Surrogate-model predictions (not first-principles results):

When Ca₆NaIn₂N in C2/m, #12 is calculated with ML-r2SCAN, the elastic constant (C66) is 20.7 GPa.
We ran ML-r2SCAN on TaCo₄Sb₅ in P4/mmm, #123 and found that its elastic constant (C66) is 68.8 GPa.
When NaP₃ in Pnma, #62 is calculated with ML-r2SCAN, the elastic constant (C66) is 14.0 GPa.
We ran ML-r2SCAN on MoCu₈ in I4/mmm, #139 and found that its elastic constant (C66) is 22.5 GPa.
When DyOs2Sn2 in I4/mmm is calculated with ML-r2SCAN, the elastic constant (C66) is 62.1 GPa.
We ran ML-r2SCAN on Cu₂NiGaSe₄ in I-42m, #121 and found that its elastic constant (C66) is 32.8 GPa.
When LaPtZn₂ in Cmcm, #63 is calculated with ML-r2SCAN, the elastic constant (C66) is 19.6 GPa.
When SmGaSi₂Ag₂Te₅ in I-4, #82 is calculated with ML-r²SCAN+rVV10, the elastic constant (C66) is 22.3 GPa.
When KHSr₃S₂ in P2₁/c, #14 is calculated with ML-r2SCAN, the elastic constant (C66) is 18.6 GPa.
We ran ML-r2SCAN on Ni₅Nb in C2/m, #12 and found that its elastic constant (C66) is 123.1 GPa.
When Cr₂Pd₉Rh in P4/mmm, #123 is calculated with ML-r2SCAN, the elastic constant (C66) is 89.3 GPa.
When TiTaIrGa in I-4m2, #119 is calculated with ML-r2SCAN, the elastic constant (C66) is 142.0 GPa.
When Y₄GeSnS₂ in I-4m2, #119 is calculated with ML-r2SCAN, the elastic constant (C66) is 42.7 GPa.
When Ca4MnS5 in I4/mmm is calculated with ML-r2SCAN, the elastic constant (C66) is 56.4 GPa.
When Sr2SnTe2S2 in P21/m is calculated with ML-r²SCAN+rVV10, the elastic constant (C66) is 16.9 GPa.
When Si18H20P2NiO4 in P-1 is calculated with ML-r²SCAN+rVV10, the elastic constant (C66) is 9.6 GPa.
We ran ML-r2SCAN on TiMo₂Ga₂ in P4/mbm, #127 and found that its elastic constant (C66) is 113.9 GPa.
When La₂CuSn₂Si in Fmmm, #69 is calculated with ML-r2SCAN, the elastic constant (C66) is 48.9 GPa.
We ran ML-r²SCAN+rVV10 on La₈Zr₂As₂S₃O in P2/m, #10 and found that its elastic constant (C66) is 44.0 GPa.
We ran ML-r²SCAN+rVV10 on C₈H₁₃CdBr₂As₅O₄ in P-1, #2 and found that its elastic constant (C66) is 6.5 GPa.
We ran ML-r2SCAN on Sr₃Y₂₅Ni₆Pd₂₃ in I-4m2, #119 and found that its elastic constant (C66) is 29.6 GPa.
When MnSi₃ in Cmme, #67 is calculated with ML-r2SCAN, the elastic constant (C66) is 124.8 GPa.
When MnI₃Ag₂ in Cmmm, #65 is calculated with ML-r2SCAN, the elastic constant (C66) is 8.5 GPa.
When C18H12LiN6S4 in P-1 is calculated with ML-r²SCAN+rVV10, the elastic constant (C66) is 7.1 GPa.
We ran ML-r2SCAN on Mg₂Co₂Cu₂C in C2/m, #12 and found that its elastic constant (C66) is 57.2 GPa.
We ran ML-r²SCAN+rVV10 on Ce₃AlS₂ in Immm, #71 and found that its elastic constant (C66) is 37.0 GPa.
When MgCoPd₆ in P4/mmm, #123 is calculated with ML-r2SCAN, the elastic constant (C66) is 76.3 GPa.
When defect chalcopyrite ZnIn₂Se₄ is calculated with ML-r²SCAN+rVV10, the elastic constant (C66) is 31.4 GPa.
When Mg₃Zn₃Ga₂ in C2/m, #12 is calculated with ML-r2SCAN, the elastic constant (C66) is 20.9 GPa.
We ran ML-r2SCAN on Sc₄CS₂ in Cmcm, #63 and found that its elastic constant (C66) is 83.3 GPa.
We ran ML-r²SCAN+U on SnFeVO₅ in P-1, #2 and found that its elastic constant (C66) is 46.1 GPa.
We ran ML-r²SCAN+rVV10 on Tl₂CdSnO₄ in I-42m, #121 and found that its elastic constant (C66) is 18.4 GPa.